# Learned estimates of DFT results for real and hypothetical materials (not first-principles results)

* PdAg2Br6 (space group P-31m, no. 162): ML-r2SCAN+rVV10 estimated band-gap energy 0.37 eV